Estimated by a model fitted to DFT

Compound & Space group & Case & Method & Migration barrier [eV] \\
\hline
monoclinic hafnium dioxide & - & nitrogen interstitial migration, 3- charge state & estimated r2SCAN & 2.07 \\
tetragonal zirconium oxide & - & arsenic interstitial migration, 1+ charge state & ML-r2SCAN & 1.42 \\
SiC & F-43m & Zn migration by the vacancy mechanism, 3C, on Si's site, paired with a vacancy of Si, charge 0 & estimated HSE06 & 5.28 \\
zinc blende gallium(III) phosphide & - & tantalum interstitial migration, 2+ charge state & surrogate HSE06 & 1.86 \\